Learned estimates of DFT results for known or invented materials (not first-principles results).

## C3Mg6Ni [Ia-3]
ML-r2SCAN results
magnetisation: 0.03 T

## Au3Ca2Te2 [I213]
ML-r2SCAN results
cohesive energy: 3.6 eV/atom